Approximate values: calculated results with some random noise added.

Using approximate r²SCAN, we find that the segregation energy (from the interior of Al0.25Ga0.75As) for Cd substituting for Al or Ga at the Al0.25Ga0.75As/GaAs(001) interface (0.78×10¹⁴ per cm²) is 0.0 eV.
System: the H interstitial at the interface between the Si layer and the underlying Si0.75Ge0.25(001) (0.83×10¹⁴ per cm²) (remark: the alloy is an ordered stand-in); functional: approximate r²SCAN; segregation energy (from the interior of Si0.75Ge0.25): -0.03 eV.
The upper bound on the migration barrier (within the (2 0 -1) plane) for migration of the Ca interstitial in monoclinic Ga2O3 (gallium oxide) (C2/m, #12, β-phase, +2 charge state), according to approximate r²SCAN, is 1.41 eV.
Entry for C on O's site next to Y on Hf's site in HfZrO4 (Pc, an ordered alloy): approximate HSE06 binding energy (positive if they attract) (C_O(0) + Y_Hf(-1) → C_O–Y_Hf(-1)) = about 0.16 eV.
The entry for H migration by the interstitial mechanism in HfZrO4 (Pc, ordered ferroelectric, charge -1) records the approximate HSE06 migration barrier (along [0 0 1]) as about 0.68 eV.
This section concerns substitutional Te on the P site at the In0.5Al0.5P/In0.5Ga0.5P(001) interface (1.55×10¹⁴ per cm²), whose segregation energy (from the interior of In0.5Ga0.5P) in approximate r²SCAN is 0.01 eV.
Going by approximate HSE06, the binding energy (positive if they attract) (between neutral defects) for Si at the Al position neighboring Si at the Al position in w-aluminum nitride should be 0.8 eV.
As for the interface of Al0.25Ga0.75N on GaN(0001), the conduction band offset (Al0.25Ga0.75N less GaN) with approximate r²SCAN comes out at 0.37 eV.
The approximate r2SCAN+rVV10 with HSE06 band edges hole barrier from the lower sheet into the upper for InSe/CdI2 bilayer (remark: this method failed a lab check: barrier for holes) is -0.30 eV.
With approximate r²SCAN, the upper bound on the migration barrier (within the (0 0 1) plane) for migration of the K interstitial in monoclinic InGaZnO4 (IGZO) (P2/m, #10, ordered crystalline, +1 charge state) (remark: r2SCAN's barrier changed by -0.36 eV from the smaller supercell to the larger, so it may not be converged in the cell's size; In r2SCAN a form with the displaced host atom further from the guest, or the host further rearranged, lies up to 0.2 eV below the lowest compact form) is about 1.84 eV.
